Rough figures, taken from calculations and perturbed at random

| crystal | space group | system | theory | remark | result |
|---|---|---|---|---|---|
| c-elemental silicon | - | pair made of a substitutional carbon impurity and a substitutional arsenic impurity | approximate HSE06 | - | binding energy (As(Si)^1+ + C(Si)^0 + 2 e⁻ ⇌ (As(Si)–C(Si))^1-, positive means attraction) 0.35 eV |
| zinc-blende gallium monophosphide | F-43m | pair made of the hydrogen interstitial and an oxygen-on-phosphorus substitution | approximate HSE06 | - | binding energy (Fermi level in the middle of the gap, positive means attraction) 1.69 eV |
| hafnium(IV) oxide | Pca2_1 | pair made of a magnesium-on-hafnium substitution and a magnesium-on-hafnium substitution | approximate HSE06 | the host may rearrange around Mg_Hf–Mg_Hf(0); the host may rearrange around Mg_Hf(0) | binding energy (Mg(Hf)^0 + Mg(Hf)^0 ⇌ (Mg(Hf)–Mg(Hf))^0, positive means attraction) 1.66 eV |
| bixbyite diindium trioxide | - | pair made of an oxygen vacancy and a fluorine-on-oxygen substitution | approximate HSE06 | - | binding energy (F(O)^1+ + V(O)^2+ ⇌ (F(O)–V(O))^3+, positive means attraction) -0.17 eV |
| bixbyite yttrium sesquioxide | - | pair made of an oxygen vacancy and an aluminum-on-yttrium substitution | approximate HSE06 | - | binding energy (Al(Y)^0 + V(O)^2+ ⇌ (Al(Y)–V(O))^2+, positive means attraction) 1.17 eV |
| wurtzite gallium mononitride | - | pair made of an iron-on-gallium substitution and a cadmium-on-gallium substitution | approximate HSE06 | - | binding energy (Cd(Ga)^1+ + Fe(Ga)^0 ⇌ (Cd(Ga)–Fe(Ga))^1+, positive means attraction) 0.73 eV |
| CuAu-I ordered InGaAs2 | P-4m2 | S on As's site next to Te on As's site, an ordered alloy | approximate HSE06 | - | binding energy (Fermi level in the middle of the gap, positive means attraction) -0.45 eV |
| ZB gallium monoarsenide | - | pair made of a nitrogen-on-arsenic substitution and a magnesium-on-gallium substitution | approximate HSE06 | - | binding energy (Mg(Ga)^1- + N(As)^0 ⇌ (Mg(Ga)–N(As))^1-, positive means attraction) 0.74 eV |